{"compound": "LiRuBr5", "space_group": "C2/c", "method": "ML-HSE", "predicted band-gap energy [eV]": 1.2}
{"compound": "Fr6Ag2MoW3O16", "space_group": "C2", "method": "ML-r²SCAN+rVV10", "shear modulus G [GPa]": 10}
{"compound": "hexagonal MnAs(10-10)/t-ZrO2(100) interface, fit 3", "method": "ML-r²SCAN+rVV10 with HSE06 band edges", "remark": "this method failed a lab check", "Schottky barrier to the conduction band [eV]": 1.9}
{"compound": "La0.5Y0.5InO3/LaAl0.5Sc0.5O3 on KNbO3(001)", "method": "an ML model of a dielectric-dependent hybrid+SOC", "remark": "this method failed a lab check", "valence-band edge of La0.5Y0.5InO3 above that of LaAl0.5Sc0.5O3 [eV]": 0.2}
{"compound": "melt-quenched amorphous Si0.67Y0.21P0.12Ox", "method": "ML-r²SCAN+rVV10", "remark": "a learned potential made the glass", "per-atom formation energy [eV/atom]": -3.1}
{"compound": "monolayer WS2 on NiSi2(110)", "method": "ML-r²SCAN+rVV10", "rigid work of separation [J m⁻²]": 0.4}
{"compound": "Nb4AuC2S", "space_group": "P-6m2", "method": "ML-r²SCAN", "K0 [GPa]": 205}
{"compound": "TiAl2(21-30) surface", "space_group": "P63/mmc", "method": "ML-r²SCAN", "work function φ [eV]": 4.2}
{"compound": "Na4Ga2S5", "space_group": "P21/c", "method": "ML-r²SCAN", "static relative permittivity": 10}
{"compound": "K2La2CeS6", "space_group": "C2/m", "method": "ML-r²SCAN+rVV10", "hole effective mass [m0]": 2.7}
{"compound": "Sc2ZrCuO", "space_group": "P4/mmm", "method": "ML-r²SCAN", "E_f [eV/atom]": -1.3}
{"compound": "ZrFeRh2", "space_group": "P4/mmm", "method": "ML-r²SCAN", "predicted band-gap energy [eV]": 0.0}
{"compound": "Re in Al at 750 K", "method": "ML-r²SCAN", "grain-boundary segregation free energy ΔG_seg [eV]": -0.3}
{"compound": "Sc2RuAg3", "space_group": "P4/mmm", "method": "ML-r²SCAN", "shear modulus G [GPa]": 40}
{"compound": "Mg5Ti6SiO19", "space_group": "Cmc21", "method": "ML-r²SCAN", "static relative permittivity": 29}
{"compound": "Zn(0001)–ZrNCl monolayer interface", "method": "ML-r²SCAN+rVV10", "rigid work of separation [J m⁻²]": 0.3}
{"compound": "AlAs/Al0.0625Ga0.9375As0.75Sb0.25 heterojunction (substrate: InP(001))", "method": "ML-HSE06+SOC", "remark": "this method failed a lab check", "conduction-band edge of Al0.0625Ga0.9375As0.75Sb0.25 above that of AlAs [eV]": -0.2}
{"compound": "Si3Ge8VTe12", "space_group": "Cm", "method": "ML-r²SCAN+rVV10", "K0 [GPa]": 36}
{"compound": "Hf7SnO16", "space_group": "I-4m2", "method": "ML-HSE", "static relative permittivity": 54}
{"compound": "trigonal Ta2C(0001)/tetragonal CuInS2(110) interface", "method": "ML-r²SCAN+rVV10 with HSE06 band edges", "remark": "this method failed a lab check", "Schottky barrier to the conduction band [eV]": -0.1}
{"compound": "Mg2Zr5O12", "space_group": "P-1", "system": "(01-2) surface, from the bulk band edges", "method": "ML-r²SCAN+rVV10", "ionisation energy [eV]": 7.2}
{"compound": "In3Si3Ge4Ir2", "space_group": "Amm2", "method": "ML-r²SCAN+rVV10", "predicted band-gap energy [eV]": 0.0}
{"compound": "Ca4Mg3CuPd4", "space_group": "P4/nmm", "method": "ML-r²SCAN", "predicted band-gap energy [eV]": 0.0}
{"compound": "La17Sc15O48", "space_group": "P-1", "method": "ML-r²SCAN", "E_f [eV/atom]": -3.8}
{"compound": "melt-quenched amorphous Ca0.51Si0.44B0.05Ox", "method": "ML-r²SCAN with HSE06's shift", "remark": "a learned potential made the glass; this method failed a lab check", "predicted optical band gap Eg from the Tauc plot [eV]": 6.2}
{"compound": "MnY2Nb", "space_group": "P4/mmm", "method": "ML-r²SCAN", "E_f [eV/atom]": 0.1}
{"compound": "Pnma PtGe(101) on P-6m2 InSe(0001)", "method": "ML-r²SCAN+rVV10 with HSE06 band edges", "remark": "this method failed a lab check", "Schottky barrier to the conduction band [eV]": 0.0}
{"compound": "bilayer of ScSbS4", "method": "ML-r²SCAN+rVV10", "remark": "this method failed a lab check", "work of separation [J m⁻²]": 0.26}
{"compound": "HfRuIrPt", "space_group": "F-43m", "method": "ML-r²SCAN", "shear modulus G [GPa]": 128}
{"compound": "LaCuMgTe3", "space_group": "P212121", "method": "ML-r²SCAN", "hole effective mass [m0]": 0.7}
{"compound": "Ga7AlO12", "space_group": "P-1", "system": "Ho on Al's site, in the growth that favours it most", "method": "ML-r²SCAN with HSE06 band edges", "remark": "further charges may be stable", "ΔHf (EF = E_VBM + Eg/2) [eV]": 1.7}
{"compound": "BiGaO3(10-14) surface", "space_group": "R3c", "method": "ML-r²SCAN", "specific surface energy [J m⁻²]": 1.0}